Machine-learning estimates, not calculations

## film of NbIr3(100) [Pm-3m] on NiSb(10-10) [P6_3/mmc]
ML-r2SCAN+rVV10 results
W_sep: 3.06 J/m2